ML estimates for real and hypothetical materials (not first-principles results).

At the ML-DFT-r2SCAN level, hexagonal YIr4Ga6 (P-6m2) shows a predicted band gap of 0.00 eV. At the ML-DFT-r2SCAN level, Hf2RuB2 (P4/mbm) shows a predicted band gap of 0.00 eV. According to ML-r2SCAN+U, orthorhombic FeCu3Mn4O12 (Cmc2_1) has a predicted band gap of 0.30 eV. According to ML-DFT-r2SCAN, Al4Nb4Au (I4/mmm) has a predicted band gap of 0.00 eV.